Q: What does ML-r²SCAN give for Na solute in Mo at 900 K?
A: The free energy of segregation to grain boundaries is -1.12 eV.

Task: estimate the ML-r²SCAN result for Ba solute in Cu at 850 K.
Answer: free energy of segregation to grain boundaries -2.26 eV

Q: What does ML-r²SCAN give for Tl solute in Pt at 500 K?
A: The free energy of segregation to grain boundaries is -0.47 eV.

Q: What does ML-r²SCAN give for Ca solute in Al at 500 K?
A: The free energy of segregation to grain boundaries is -1.11 eV.

Task: estimate the ML-r²SCAN result for I in Al at 700 K.
Answer: free energy of segregation to grain boundaries -1.77 eV

Q: What does ML-r²SCAN give for Sr solute in Ir at 600 K?
A: The free energy of segregation to grain boundaries is -2.29 eV.

Q: What does ML-r²SCAN give for Sc dissolved in Co (hcp) at 400 K?
A: The free energy of segregation to grain boundaries is -0.76 eV.

Q: What does ML-r²SCAN give for Zr solute in Al at 500 K?
A: The free energy of segregation to grain boundaries is -0.45 eV.